* ordered Cd<sub>0.4</sub>Hg<sub>0.6</sub>S in C2, (42-3) surface plane: ML-r2SCAN+rVV10 surface energy 0.44 J/m2
* ML SnS<sub>2</sub> supported on Au(111): ML-r2SCAN+rVV10 unrelaxed work of separation 0.62 J/m²